Surrogate-model predictions

- sinoite (disilicon dinitride oxide), defect pair of a Sc dopant on a Si site and a Mn dopant on a Si site (ScSi–MnSi): ML-predicted DFT-HSE06 pair binding energy (Mn_Si[0] + Sc_Si[1-] → (Mn_Si–Sc_Si)[1-], > 0 is attractive) 0.25 eV
- CuAu-I ordered In₀.₅Ga₀.₅As, defect pair of a Ga-site vacancy and a Mo dopant on an In site (VGa–MoIn), chemically ordered alloy: ML-estimated DFT-HSE06 pair binding energy (Mo_In[1+] + V_Ga[1-] → (Mo_In–V_Ga)[0], > 0 is attractive) 0.39 eV
- m-zirconium dioxide, defect pair of a W dopant on a Zr site and a Hf dopant on a Zr site (WZr–HfZr): ML-estimated DFT-HSE06 pair binding energy (Hf_Zr[0] + W_Zr[1+] → (Hf_Zr–W_Zr)[1+], > 0 is attractive) 0.03 eV
- alpha-stannous oxide [#129], defect pair of a Si dopant on a Sn site and a Si dopant on a Sn site (SiSn–SiSn): ML-estimated DFT-HSE06 pair binding energy (Fermi energy at mid-gap, > 0 is attractive) 0.16 eV
- rocksalt magnesia, defect pair of an interstitial Mn atom and an interstitial Cl atom (Mnᵢ–Clᵢ): ML-predicted DFT-HSE06 pair binding energy (neutral defects, > 0 is attractive) 1.43 eV
- wurtzite zinc(II) oxide [#186], defect pair of a Hf dopant on a Zn site and a C dopant on an O site (HfZn–CO): surrogate DFT-HSE06 pair binding energy (neutral defects, > 0 is attractive) 1.97 eV
- zinc-blende GaAs [F-43m], La on Ga's site next to a vacancy of As: ML-predicted DFT-HSE06 pair binding energy (La_Ga[0] + V_As[1-] → (La_Ga–V_As)[1-], > 0 is attractive) 1.09 eV
- low quartz (silicon dioxide), defect pair of a P dopant on a Si site and a Be dopant on a Si site (PSi–BeSi): estimated DFT-HSE06 pair binding energy (neutral defects, > 0 is attractive) 5.9 eV